Estimated by a model fitted to DFT

According to estimated r2SCAN+rVV10, Ca3WO6(001) covered by CrB4(100) (remark: this method failed a lab check: work of separation) has a W_sep of 2.57 J/m^2.
According to estimated r2SCAN+rVV10, MnSb(10-10) covered by TmIn3(111) has a W_sep of 1.43 J/m^2.
According to estimated r2SCAN+rVV10, WS2(0001) covered by NdGaO3(110) has a W_sep of 0.44 J/m^2.
According to estimated r2SCAN+rVV10, I4/mcm TiSb2(110) on Pnma BaBr2(001) (remark: this method failed a lab check: work of separation) has a W_sep of 0.51 J/m^2.